Crystal & Symmetry & Theory & Rigidity modulus [GPa] \\
\hline
AgMgSb & P6$_{3}$/mmc, hexagonal & ML-r2SCAN meta-GGA & 13 \\